Estimates, from a fitted model

For each compound: ML-estimated fundamental gap [eV]; ML-estimated thermal conductivity [W/(m K)]; ML-estimated volume per atom [Å³/atom]
Si0.03Ge0.97Nb2O6, 2.29, 2.57, 12.24
CuAgPS4, 2.06, 0.75, 20.3
ZnTa2Sr3S9, 1.79, 0.79, 22.6
Pb0.96Tl0.04S, 0.53, 1.52, 26.3
EuGa2Se3.25S0.75 (Fddd), 2.26, 1.48, 25.5
Mg6Ag3NaK2N6, 2.01, 2.77, 15.46
Lu0.71Eu0.29VO4 (I41/amd), 3.38, 5.7, 13.29
La0.9604Ga0.0196CoO3, 0.46, 4.86, 11.11
HgI0.85F0.15Br (Cmc21), 2.74, 0.309, 34.5
Na0.95C0.05TiSi2O6, 2.27, 3.93, 10.99
Cs2Al3GeI24Sb3, 1.84, 0.303, 43.8
BaCs2Te2, 3.52, 0.92, 49.9
CrP0.96Nb0.04O4, 3.15, 7.0, 10.84
CdEr2Te4 (Fd-3m), 1.19, 1.35, 33.4
Ga0.84Mn0.16N, 2.93, 19.2, 11.61
Al0.05Ga0.95P, 2.27, 36.1, 20.3
V3Ba3ClO10, 3.03, 1.74, 17.20
Cs0.08Tl1.92SnAs2S6 (P-3), 1.70, 0.70, 25.5
Ca0.8Sr0.2Br2, 6.28, 1.00, 33.2
Cd0.25Hg0.75Br, 2.67, 0.487, 29.8
Zn0.5Be2Cd0.5Te3 (Cc), 2.62, 5.5, 24.7
Ca2MnOsO6, 0.52, 3.06, 11.61
Sm3BW0.12S2.88O3, 2.32, 1.90, 17.21
K6O2.44P1.56S22, 2.66, 0.87, 26.0